Machine-learning estimates, not calculations

According to ML-predicted r2SCAN, migration of interstitial Ag in C [Fd-3m] (diamond-cubic, charge +2) has an activation energy for migration of 2.09 eV.

At the surrogate HSE06 level, the Fe_La-Si_La complex in hexagonal La2O3 shows an association energy for Fe_La(0) + Si_La(+1) → Fe_La–Si_La(+1) of 0.27 eV.

According to ML-HSE06, carbon on the hafnium site paired with interstitial copper in HfZrO4 [Pc] (an ordered alloy) has a E_B (neutral) of 2.4 eV.

According to ML-estimated HSE06, a nearest-neighbor pair of an extra, interstitial N atom and a Te atom occupying a N site in wurtzite AlN has a binding energy (positive if they attract) (Te_N(+2) + N_i(+2) → Te_N–N_i(+4)) of -0.16 eV.

According to estimated HSE06, As substituting for Si and substitutional Pd on the Si site side by side in diamond cubic Si has a binding energy (positive if they attract) (As_Si(+1) + Pd_Si(-1) → As_Si–Pd_Si(0)) of 0.77 eV.

According to ML-predicted HSE06, interstitial Cu next to interstitial Na in cassiterite (SnO2) has a complex binding energy, Cu_i(+1) + Na_i(+1) → Cu_i–Na_i(+2) of -0.11 eV.

According to estimated HSE06, the C_Ge substitutional defect paired with interstitial Cu at nearest-neighbour distance in diamond-cubic Ge [Fd-3m] has a charge-conserving binding energy for C_Ge(0) + Cu_i(+1) → C_Ge–Cu_i(+1) of 0.03 eV.

At the ML-predicted HSE06 level, a P atom occupying a N site beside P replacing a N atom in β-Si3N4 (remark: shallow levels aren't counted) shows a transition level for +2/+1 relative to the VBM of 1.47 eV.

According to surrogate HSE06, Se on Te's site next to Si on Cd's site in zinc-blende CdTe (remark: shallow levels aren't counted) has a charge transition level (+2/0) below the conduction band minimum of 0.36 eV.

At the surrogate HSE06 level, a nearest-neighbor pair of Te substituting for O and a Si atom occupying an In site in bixbyite In2O3 shows a pair binding energy at total charge +3 of 0.67 eV.

According to ML-estimated HSE06, a nearest-neighbor pair of a Be atom at an interstitial site and S on the N site in wurtzite GaN [P63mc] has a binding energy (positive if they attract) (S_N(+1) + Be_i(+2) → S_N–Be_i(+3)) of -1.13 eV.

At the ML-HSE06 level, Sn in place of one Ga atom next to a F interstitial in β-Ga2O3 shows a binding energy (Fermi level at mid-gap) of 0.63 eV.

According to ML-predicted HSE06, the nearest-neighbour configuration of substitutional Zn on the Si site and one Be atom in place of a host Si atom in 4H-SiC (remark: shallow levels aren't counted) has a 0/-1 level relative to the VBM of 0.44 eV.

At the ML-HSE06 level, Re substituting for Ga next to S at a site normally held by Sb in zinc-blende GaSb [F-43m] (remark: shallow levels aren't counted) shows a 0/-1 level below the conduction band minimum of 0.03 eV.

According to estimated HSE06, the O vacancy and a single C atom replacing O side by side in hafnon, HfSiO4 has a binding energy associated with C_O(+1) + v_O(+2) → C_O–v_O(+3) of 0.57 eV.

According to ML-HSE06, I(O) diffusing via V(O) carrying total charge +3 in Al2O3 (corundum) has a migration barrier of 2.89 eV.